Machine-learning estimates, not calculations

Formula  Functional  Work of separation [J m-2]
B6P(10-11) covered by cubic HfO2(111)  ML-r2SCAN+rVV10  1.95
ZnIn2Te4(100) covered by ZnCl2(010)  ML-r2SCAN+rVV10  0.6